Estimates for ideal, clean interfaces

estimated r²SCAN+rVV10 predicts that 4H SiC(0001)A on P63mc AlN(0001)A has an ideal work of separation of 4.7 J/m². estimated r²SCAN+rVV10 predicts that molybdenum(110) (Im3̄m) grown on KTbS₂(0001) (R3̄m) (remark: this method failed a lab check: work of separation) has an ideal work of separation of 0.4 J/m². estimated r²SCAN+rVV10 gives I4/mmm Y2BiO2(101) on Cmcm Pd3S(001) an ideal work of separation of 1.9 J/m². estimated r²SCAN+rVV10 gives Zn(0001) on BaO(110) (rock salt structure) (remark: this method failed a lab check: a work of adhesion's change between two substrates) an ideal work of separation of 1.1 J/m². estimated r²SCAN+rVV10 predicts that a scandium(0001)/C54-type titanium disilicide (111) stack (remark: this method has passed no lab check, and failed one on pairs that react) has an ideal work of separation of 3.3 J/m². estimated r²SCAN+rVV10 gives P21/m TaS3(10-2) on I4/mcm Hf2Si(101) an ideal work of separation of 2.3 J/m². estimated r²SCAN+rVV10 predicts that silicon(110) (Fd3̄m) grown on BST50(110) (I4mm) [perovskite (100)] has an ideal work of separation of 1.4 J/m². estimated r²SCAN+rVV10 predicts that Mo₃Al₂C(100) (P4₁32) grown on gallium oxide (101̄1) (R3̄c) (remark: this method failed a lab check: work of separation) has an ideal work of separation of 2.5 J/m². estimated r²SCAN+rVV10 predicts that an iridium(111)/lanthanum aluminate (101̄0) stack (remark: this method failed a lab check: a work of adhesion's change between two substrates) has an ideal work of separation of 1.3 J/m². estimated r²SCAN+rVV10 predicts that yttrium dodecaboride (111) (Fm3̄m) grown on molybdenum disulfide (0001) (P6₃/mmc) (remark: this method failed a lab check: work of separation) has an ideal work of separation of 0.7 J/m². estimated r²SCAN+rVV10 predicts that P4/mmm K2PdCl4(001) on Pnma BaBr2(100) has an ideal work of separation of 0.2 J/m². estimated r²SCAN+rVV10 gives YPt₂(100) (Fd3̄m) grown on bismuth telluride (0001) (R3̄m) (remark: this method failed a lab check: work of separation) an ideal work of separation of 1.7 J/m². estimated r²SCAN+rVV10 predicts that Nb₄O₅(100) (P4₂/nmc) grown on Y₆WO₁₂(011̄2) (R3̄) (remark: this method failed a lab check: work of separation) has an ideal work of separation of 2.1 J/m². estimated r²SCAN+rVV10 predicts that Pd(111) on MgTiO3(10−14) (ilmenite structure) (remark: this method failed a lab check: a work of adhesion's change between two substrates) has an ideal work of separation of 1.2 J/m². estimated r²SCAN+rVV10 predicts that Fm-3m Au(110) on Fd-3m ZnCr2O4(100) (remark: this method failed a lab check: work of separation) has an ideal work of separation of 1.4 J/m². estimated r²SCAN+rVV10 gives Pm-3n W(111) on I-42d MgGeAs2(100) (remark: this method failed a lab check: work of separation) an ideal work of separation of 3.8 J/m². estimated r²SCAN+rVV10 predicts that hafnium nitride (100) (Fm3̄m) grown on gallium nitride (110) (F4̄3m) (remark: this method failed a lab check: work of separation) has an ideal work of separation of 2.7 J/m². estimated r²SCAN+rVV10 predicts that a scandium(0001)/Ta-terminated ε-TaN-type tantalum nitride (0001) stack (remark: this method has passed no lab check, and failed one on pairs that react) has an ideal work of separation of 4.3 J/m². estimated r²SCAN+rVV10 predicts that a lithium(110)/Sr-terminated strontium zirconate (101) stack (remark: this method failed a lab check: a work of adhesion's change between two substrates) has an ideal work of separation of 0.9 J/m². estimated r²SCAN+rVV10 gives cobalt monosilicide (100) (P2₁3) grown on calcium(100) (Fm3̄m) an ideal work of separation of 2.3 J/m². estimated r²SCAN+rVV10 predicts that PrHg(110) (Pm3̄m) grown on gold(111) (Fm3̄m) has an ideal work of separation of 2.4 J/m². estimated r²SCAN+rVV10 predicts that silver(100) (Fm3̄m) grown on barium fluoride (110) (Fm3̄m) (remark: this method failed a lab check: work of separation) has an ideal work of separation of 0.4 J/m². estimated r²SCAN+rVV10 gives titanium silicon carbide (0001) (P6₃/mmc) grown on scandium dodecaboride (110) (Fm3̄m) an ideal work of separation of 5.8 J/m². estimated r²SCAN+rVV10 gives P63/mmc PdTe(10-10) on P63/mmc Ta2GaC(0001) an ideal work of separation of 3.3 J/m².